Surrogate-model predictions

Crystal; Theory; Work of separation [J/m²]
P-6m2 InSe(0001) on P-31m SrSb2O6(11-20); ML-estimated r2SCAN+rVV10; 0.3